Surrogate-model predictions

When P6/mmm NdGa₂(0001)/Pm3̄m Cu₃Au(100) is calculated with estimated r2SCAN+rVV10, the ideal work of separation is 2.8 J m-2.
We ran estimated r2SCAN+rVV10 on Pm3̄m NbRh₃(100)/P6/mmm vanadium diboride (101̄2) and found that its ideal work of separation is 4.9 J m-2.